# Values estimated by a neural network (not first-principles results)

amorphous W81Sr19 oxynitride with 31% N was studied in ML-r2SCAN with HSE06's shift (remark: a learned potential made the glass; this method failed a lab check), where its estimated Tauc optical gap equals 3.34 eV. non-crystalline (SiO2)0.895(Nb2O5)0.105 was studied in ML-r2SCAN with HSE06's shift (remark: a learned potential made the glass; this method failed a lab check), where its estimated Tauc optical gap equals 5.03 eV. Within ML-r2SCAN with HSE06's shift, non-crystalline Zr21As10Se69 (at.%) (remark: a learned potential made the glass; this method failed a lab check) is found to have an estimated Tauc optical gap of 1.61 eV. Within ML-r2SCAN with HSE06's shift, amorphous Ag8Sn11Se68S13 (remark: a learned potential made the glass; this method failed a lab check) is found to have an estimated Tauc optical gap of 0.98 eV. amorphous Si94Al6 oxynitride with 37% N was studied in ML-r2SCAN with HSE06's shift (remark: a learned potential made the glass; this method failed a lab check), where its estimated Tauc optical gap equals 5.42 eV. non-crystalline Al0.92Si0.08O1.008N0.354 was studied in ML-r2SCAN with HSE06's shift (remark: a learned potential made the glass; this method failed a lab check), where its estimated Tauc optical gap equals 4.80 eV. Within ML-r2SCAN with HSE06's shift, non-crystalline Ge32Si46S22 (at.%) (remark: a learned potential made the glass; this method failed a lab check) is found to have an estimated Tauc optical gap of 1.05 eV. Within ML-r2SCAN with HSE06's shift, amorphous Ge43Si27Ga7Te23 (remark: a learned potential made the glass; this method failed a lab check) is found to have an estimated Tauc optical gap of 0.62 eV. Within ML-r2SCAN with HSE06's shift, amorphous Hf64Sc31Zr5 oxide (remark: a learned potential made the glass; this method failed a lab check) is found to have an estimated Tauc optical gap of 5.40 eV. amorphous Ti62Al26Ge12 oxide was studied in ML-r2SCAN with HSE06's shift (remark: a learned potential made the glass; this method failed a lab check), where its estimated Tauc optical gap equals 4.16 eV. non-crystalline (HfO2)0.481(Ta2O5)0.215(SiO2)0.253(Nb2O5)0.051 was studied in ML-r2SCAN with HSE06's shift (remark: a learned potential made the glass; this method failed a lab check), where its estimated Tauc optical gap equals 4.71 eV. non-crystalline Si23As48Se29 (at.%) was studied in ML-r2SCAN with HSE06's shift (remark: a learned potential made the glass; this method failed a lab check), where its estimated Tauc optical gap equals 1.50 eV. amorphous Hf40Al29Y17Sc14 oxynitride with 49% N was studied in ML-r2SCAN with HSE06's shift (remark: a learned potential made the glass; this method failed a lab check), where its estimated Tauc optical gap equals 3.52 eV. Within ML-r2SCAN with HSE06's shift, amorphous As20Ge8Se52Te20 (remark: a learned potential made the glass; this method failed a lab check) is found to have an estimated Tauc optical gap of 1.24 eV. Within ML-r2SCAN with HSE06's shift, non-crystalline Ga19Se74S7 (at.%) (remark: a learned potential made the glass; this method failed a lab check) is found to have an estimated Tauc optical gap of 1.32 eV. Within ML-r2SCAN with HSE06's shift, non-crystalline W34Hf17Se49 (at.%) (remark: a learned potential made the glass; this method failed a lab check) is found to have an estimated Tauc optical gap of 2.23 eV. Within ML-r2SCAN with HSE06's shift, non-crystalline Si0.76B0.24O1.123N0.505 (remark: a learned potential made the glass; this method failed a lab check) is found to have an estimated Tauc optical gap of 5.46 eV. Within ML-r2SCAN with HSE06's shift, non-crystalline Ge7Te73S20 (at.%) (remark: a learned potential made the glass; this method failed a lab check) is found to have an estimated Tauc optical gap of 0.60 eV. non-crystalline (HfO2)0.54(Nb2O5)0.255(Ga2O3)0.204 was studied in ML-r2SCAN with HSE06's shift (remark: a learned potential made the glass; this method failed a lab check), where its estimated Tauc optical gap equals 4.39 eV. amorphous Hf79Ti16La5 oxide was studied in ML-r2SCAN with HSE06's shift (remark: a learned potential made the glass; this method failed a lab check), where its estimated Tauc optical gap equals 4.38 eV. Within ML-r2SCAN with HSE06's shift, non-crystalline Zn-Al-P-O (cation ratio Zn:Al:P = 56:34:10) (remark: a learned potential made the glass; this method failed a lab check) is found to have an estimated Tauc optical gap of 3.60 eV. non-crystalline Hf0.91Lu0.09O1.702N0.168 was studied in ML-r2SCAN with HSE06's shift (remark: a learned potential made the glass; this method failed a lab check), where its estimated Tauc optical gap equals 4.40 eV. non-crystalline (HfO2)0.865(SiO2)0.094(Sc2O3)0.042 was studied in ML-r2SCAN with HSE06's shift (remark: a learned potential made the glass; this method failed a lab check), where its estimated Tauc optical gap equals 5.57 eV. amorphous Co70P30 oxide was studied in ML-r2SCAN with HSE06's shift (remark: a learned potential made the glass; this method failed a lab check), where its estimated Tauc optical gap equals 4.01 eV.